A fitted model's guesses for possibly hypothetical materials (not simulated directly):

| Formula | Space group | Functional | Interband ε2 (1 eV) |
|---|---|---|---|
| CaY5As6 | C2/m, #12 | ML-r²SCAN+rVV10 | 8.9 |
| Sr5SnAs4Ru3Rh3 | Pm, #6 | ML-r2SCAN | 21.8 |
| Cu2TaAl | R3m, #160 | ML-r2SCAN | 36.3 |
| Pd2Pt8Ga | C2/m, #12 | ML-r2SCAN | 71 |
| Mn4Zn3 | P6/mmm, #191 | ML-r2SCAN | 33.8 |
| Ca2Au3Cu2 | C2/m | ML-r2SCAN | 32.0 |
| Y2CoPd3Ge4 | P-4m2, #115 | ML-r2SCAN | 32.3 |
| Ga4TlC2Sb | P-6m2, #187 | ML-r2SCAN | 22.0 |
| LaY3Pt3Ag | Pmm2, #25 | ML-r2SCAN | 32.9 |
| AgPdSe4 | C2/m | ML-r²SCAN+rVV10 | 49.3 |
| Hf3TlGa5CuRh4 | P1, #1 | ML-r2SCAN | 33.2 |
| Zr3Al3N5 | P6_3/mmc, #194 | ML-r2SCAN | 16.1 |
| Zr6AlAgRu | P-62m, #189 | ML-r2SCAN | 42.2 |
| Y4Ga4OsPt3 | C2/m, #12 | ML-r2SCAN | 32.0 |
| Sr2Rh3Sb4 | R-3, #148 | ML-r²SCAN+rVV10 | 26.1 |
| InP4S8 | F-43m, #216 | ML-r2SCAN | 0.95 |
| LaMgCuB2Ru | P312 | ML-r²SCAN+rVV10 | 26.8 |
| La3MgNb3Ga2 | P4/nmm | ML-r2SCAN | 37.8 |
| Ti2Ni5Ir | Pbam, #55 | ML-r2SCAN | 30.3 |
| Nb8Zn7SnAu8 | P-3m1, #164 | ML-r2SCAN | 41.5 |
| Ge3Te4RhAu2 | Cmmm, #65 | ML-r²SCAN+rVV10 | 37.3 |
| Rh5OB2 | Immm, #71 | ML-r2SCAN | 40.8 |
| LaYAs3Pt4N | P-4m2, #115 | ML-r2SCAN | 21.2 |
| Ca2Tc2Ga | Cmce, #64 | ML-r2SCAN | 24.4 |
| SrRh2Si2 | P4/nmm, #129 | ML-r2SCAN | 43.5 |
| Nb5PtIr4 | P4/mmm, #123 | ML-r2SCAN | 17.7 |
| Au3ZnIn2 | Pm, #6 | ML-r2SCAN | 46.1 |
| Ti8In2N9 | R3m, #160 | ML-r2SCAN | 37.7 |
| Ca5Ga2Sb10 | P-4m2, #115 | ML-r²SCAN+rVV10 | 15.9 |
| Cu5InSi | P4/mmm, #123 | ML-r2SCAN | 16.0 |
| LaPdAu11 | C2/m, #12 | ML-r2SCAN | 41.2 |
| NiCuS4 | C2/m | ML-r²SCAN+rVV10 | 33.9 |